Predictions of a model fitted to DFT.

| formula | space group | case | method | remark | result |
|---|---|---|---|---|---|
| W$_{6}$YLa$_{3}$O$_{24}$ | C2/m, monoclinic | - | ML-HSE | - | predicted VBM–CBM gap 5.15 eV |
| LaAgW14S2O51 | P21/c | - | ML-r²SCAN | - | bulk modulus B 64 GPa |
| C$_{4}$H$_{4}$Ag$_{2}$O$_{4}$S | P2$_{1}$/c, monoclinic | - | ML-r2SCAN+rVV10 | - | E$_{form}$ -0.46 eV atom⁻¹ |
| Cu$_{7}$Cr$_{21}$TiSe$_{37}$ | I422, tetragonal | - | ML-r²SCAN | - | predicted VBM–CBM gap 0.00 eV |
| tetragonal ZnCN$_{2}$(110)/orthorhombic CaZrO$_{3}$(001) heterointerface | - | - | ML-r2SCAN+rVV10 with HSE06 band edges | - | band offset VBM(ZnCN$_{2}$) − VBM(CaZrO$_{3}$) 0.87 eV |
| Mn$_{2}$HF$_{3}$ | C222, orthorhombic | - | ML-HSE | - | high-frequency dielectric constant 2.56 |
| RuLu$_{2}$O$_{5}$(40-3) surface | Cm, monoclinic | - | ML-r²SCAN | - | surface energy γ 1.25 J/m^2 |
| Hf$_{4}$N$_{3}$ | R-3m, rhombohedral | - | ML-r²SCAN | - | resistivity ρ at 300 K 39.0 μΩ cm |
| ordered Hf$_{4.5}$Zr$_{1.5}$Zn$_{3}$GaMo$_{2}$(01-11) surface | P-3m1, trigonal | - | ML-RPBE | - | RPBE E$_{ad}$(CH$_{3}$) -0.10 eV |
| ordered Cd$_{0.5}$Zn$_{0.5}$S | P2/m, monoclinic | - | ML-r2SCAN+rVV10 | - | E$_{form}$ -0.81 eV atom⁻¹ |
| O5H12PdN | P21/c | - | ML-r2SCAN+rVV10 | - | effective mass of electrons 6.5 m_e |
| amorphous Hf82Au18 oxide | - | - | ML-r2SCAN+rVV10 | a learned potential made the glass | formation energy per atom -3.32 eV atom⁻¹ |
| InK$_{3}$Se$_{3}$ | C2/m, monoclinic | - | ML-G0W0 with spin-orbit coupling | - | predicted VBM–CBM gap 3.66 eV |
| Nd4ZnSe3 | I4/mmm | (001) surface | ML-r²SCAN | - | electron work function 2.98 eV |
| HgMn$_{2}$Te$_{3}$ | P-42$_{1}$c, tetragonal | - | ML-r2SCAN+U | - | E$_{form}$ -0.44 eV atom⁻¹ |
| Ta$_{2}$O$_{5}$-SiO$_{2}$-TiO$_{2}$ glass (molar ratio 25:42.5:32.5) | - | - | ML-r2SCAN+rVV10 | a learned potential made the glass | formation energy per atom -3.06 eV atom⁻¹ |